Source of all values: a machine-learned model estimating the named method's output, not calculations or measurements. Some random noise has been added.

Evaluating the binding energy (positive if they attract) (between neutral defects) for Cl on Ge's site next to interstitial vanadium in diamond-cubic Ge (Fd-3m) with estimated hybrid DFT (HSE06) gives about 2.3 eV.
At the estimated hybrid DFT (HSE06) level, the E_bind (neutral defects, energy released on pairing) for Se on Si's site next to interstitial Cu in diamond cubic Si (Fd-3m) is 0.0 eV.
Here the binding energy (positive if they attract) (between neutral defects) for substitutional aluminum paired with an interstitial nickel atom in germanium is given by estimated hybrid DFT (HSE06) as 1.3 eV.
With estimated hybrid DFT (HSE06), the total binding energy (energy released on assembling the neutral cluster from isolated neutral defects) for the vacancy-centred Zn2Te2V cluster in diamond cubic Si (Fd-3m) is 9.94 eV.
The value we adopt for the estimated hybrid DFT (HSE06) trap binding energy (last interstitial only, all species neutral, positive if trapped) of an extra Zr atom between lattice sites added to a vacancy decorated with four Al on adjacent substitutional sites in α-germanium is 1.5 eV.
If you need the E_bind for neutral defects (energy released on pairing) for the Sr(Si)–O(i) pair in Si (elemental silicon), estimated hybrid DFT (HSE06) gives 1.4 eV.
With estimated hybrid DFT (HSE06), the association energy for neutral defects (> 0 is attractive) for the complex formed by an oxygen interstitial and a zinc interstitial in zinc-blende SiGe (an ordered alloy) is 0.8 eV.
Method: estimated hybrid DFT (HSE06); property: binding energy (positive if they attract) (between neutral defects); structure: chromium on a lattice site adjacent to chromium on a lattice site in diamond cubic Si; value: 2.0 eV.
If estimated hybrid DFT (HSE06) is used for a pair made of substitutional bromine and a lithium interstitial defect (Br_Si–Li_i) in diamond cubic Si, the resulting pair binding energy for neutral defects (energy released on pairing) is 0.8 eV.
